Ag2Sb3Te (space group P-3m1, trigonal), (0001) face
functional: ML-RPBE
adsorption energy of O by RPBE: 1.32 eV

Zr46W29Ni11Hf14 glass
functional: ML-DFT (r2SCAN)
remark: a learned potential made the glass; the modulus is about 15% above a fully relaxed glass's
Young's modulus: 93 GPa

YCuTeSe (space group P21/c)
functional: ML-r2SCAN+rVV10
mean electron mass: 0.45 electron masses

Nb3P2 (space group P63mc, hexagonal), single P ↔ Nb site swap, charge: 0
functional: ML-DFT (r2SCAN)
energy to exchange two nearby atoms: 5.15 eV

KRb2RhS3 (space group C2/m, monoclinic), (1 1 -1) face
functional: ML-DFT (r2SCAN)
ionization potential: 2.94 eV

PtScTi (space group C2/m, monoclinic)
functional: ML-DFT (r2SCAN)
plasma frequency: 2.74 eV

DyVN2 (space group Pnma), (011) surface
functional: ML-DFT (r2SCAN)
surface energy: 1.84 J/m²

Ba2GeO10P4 (space group P42/mbc, tetragonal), substitutional Fe on the P site
functional: ML-r2SCAN+rVV10 with HSE06 band edges
remark: further charges may be stable
transition level above valence band (0/-1): 1.86 eV

BrFRa (space group P4/nmm, tetragonal)
functional: ML-DFT (r2SCAN)
mean lattice thermal conductivity with one isotope of each element at 300 K by the Boltzmann equation in r2SCAN: 2.08 W/(m K)

LiSr2ReO6 (space group Fm-3m), (111) surface
functional: ML-r2SCAN+rVV10
ionization potential: 4.87 eV

ScNbO4 (scandium niobate) (space group Pm, monoclinic)
functional: ML-hybrid DFT (HSE06)
predicted band gap: 4.61 eV

ScB2 on GaSb(110)
functional: ML-DFT (r2SCAN)
interface energy: 1.16 J/m²

BaMg3N4Ti (space group Cm, monoclinic), substitutional O on the N site
functional: ML-hybrid DFT (HSE06)
remark: further charges may be stable
transition level above valence band (+1/0): 2.98 eV

film of Ir(001) on YAlO3(100)
functional: ML-r2SCAN+rVV10 with HSE06 band edges
electron barrier: 3.81 eV

PtS2 (platinum disulfide) (space group C2/m, monoclinic), at 300 K
functional: ML-r2SCAN+rVV10
isotopically pure lattice thermal conductivity: 61 W/(m K)

Ba3N2Si2 (space group Pmm2, orthorhombic)
functional: ML-hybrid DFT (HSE06)
predicted band gap: 0.00 eV

Cd4Na14Ta3W6 (space group Fmmm, orthorhombic)
functional: ML-r2SCAN+rVV10
predicted band gap: 0.00 eV

film of Cd(0001) on B-ended W2B(001)
functional: ML-r2SCAN+rVV10
remark: this method failed a lab check
work of separation: 1.62 J/m²

Ca24BiIr7O48 (space group P-1)
functional: ML-hybrid DFT (HSE06)
predicted band gap: 0.61 eV

CdTe/In0.375Ga0.625As0.3125Sb0.6875 on In0.5Al0.5As0.625Sb0.375(001)
functional: ML-HSE06 + SOC
remark: this method failed a lab check
hole barrier from the first layer into the second: -0.40 eV

Ca2Tm2V2Fe2O11 (space group Pnma), (101) surface
functional: ML-r2SCAN+U
surface energy: 1.38 J/m²

ZrMo2O8(20-1) on a La2Si2O7(001) substrate
functional: ML-r2SCAN+rVV10 with HSE06 band edges
valence offset (film less substrate): -0.50 eV

MoOSe (space group R3m, rhombohedral)
functional: ML-hybrid DFT (HSE06)
electronic permittivity: 10.6

Ba3Ca2Sb3 (space group P31m, trigonal), missing Sb atom
functional: ML-r2SCAN+rVV10 with HSE06 band edges
remark: further charges may be stable
transition level above valence band (+1/0): 0.73 eV